Neural-network predictions for real and hypothetical materials (not calculations).

We ran ML-r²SCAN on orthorhombic Ta-Ti-Fe-W compound Ta12Ti2Fe5W5 [Pmn21, no. 31] and found that its resistivity at 300 K is 45.8 μΩ cm.
When monolayer GeSe on Zn(10-10) is calculated with ML-r2SCAN+rVV10, the unrelaxed work of separation is 0.56 J/m².
We ran ML-r2SCAN+rVV10 with HSE06 band edges on V(110) on BN(0001) (layered boron nitride structure) and found that its electron barrier is 2.65 eV.
When monoclinic Hg1 Mo4 O32 V1 W1 Y9 [P2, no. 3] is calculated with ML-GGA-PBEsol, the energy of formation is -2.84 eV per atom.